A fitted model's guesses for real and hypothetical materials:

When Cu2Se3 (P21/m, monoclinic) is calculated with ML-r2SCAN+rVV10, the formation energy is -0.08 eV per atom.
We ran ML-r2SCAN+rVV10 on non-crystalline Ga–As–Te (27 at.% Ga, 41 at.% As and 32 at.% Te) (remark: a learned potential made the glass) and found that its density is 5.20 g/cm³.
We ran ML-r2SCAN with HSE06 band edges on MgGa2 deposited on β-Ga2O3(010) (remark: this method failed a lab check) and found that its electron barrier is 0.25 eV.
When the CrPd2 (101) surface (Pnma, orthorhombic) is calculated with ML-DFT (r2SCAN), the work function is 4.47 eV.
When Cu2Cl3F (C2/m) is calculated with ML-r2SCAN+rVV10, the formation energy is -1.02 eV per atom.
When Sc3V11C12 (P-1, triclinic) is calculated with ML-DFT (r2SCAN), the plasma frequency is 2.31 eV.
When the Sc5Zn3Zr (11-22) surface (P63/mcm, hexagonal) is calculated with ML-DFT (r2SCAN), the work function is 3.51 eV.
We ran ML-DFT (r2SCAN) on non-crystalline SiScTiOx (Si:Sc:Ti = 75:20:5) (remark: a learned potential made the glass) and found that its formation energy is -3.06 eV/atom.